Surrogate-model predictions

[estimated r2SCAN+rVV10] Be(0001) on top of LiF(110) (rock salt structure) (remark: this method failed a lab check: a work of adhesion's change between two substrates): work of separation = 0.5 J/m²
[estimated r2SCAN+rVV10] rhombohedral Ni3S2(01-12)/cubic LaSn3(110) interface: work of separation = 2.5 J/m²
[estimated r2SCAN+rVV10] Pm-3m ScPt(110) on Pnma PdSi(111): work of separation = 2.7 J/m²
[estimated r2SCAN+rVV10] tetragonal WSi2(101)/orthorhombic BaCu2Se2(001) interface (remark: this method failed a lab check: work of separation): work of separation = 2.1 J/m²
[estimated r2SCAN+rVV10] monoclinic Cu2SiSe3(010)/cubic KHgF3(110) interface: work of separation = 1 J/m²
[estimated r2SCAN+rVV10] hexagonal Tm(10-11)/tetragonal MoSi2(001) interface: work of separation = 3.8 J/m²
[estimated r2SCAN+rVV10] Ccce AuSn4(001) on P63/mmc Ti3Al(0001): work of separation = 2.6 J/m²
[estimated r2SCAN+rVV10] cubic HoTl(100)/tetragonal LaCuOSe(102) interface (remark: this method failed a lab check: work of separation): work of separation = 2 J/m²
[estimated r2SCAN+rVV10] orthorhombic HfSi2(021)/cubic FeCo(110) interface: work of separation = 3.9 J/m²
[estimated r2SCAN+rVV10] hexagonal Ti(10-10)/orthorhombic ScAlN2(010) [wurtzite (10-10)] interface (remark: this method failed a lab check: work of separation): work of separation = 2.9 J/m²
[estimated r2SCAN+rVV10] bcc Ta(100)/fcc Pd(110) interface: work of separation = 5.2 J/m²
[estimated r2SCAN+rVV10] cubic SrHg(111)/cubic Rb2O(111) interface (remark: this method failed a lab check: work of separation): work of separation = 0.6 J/m²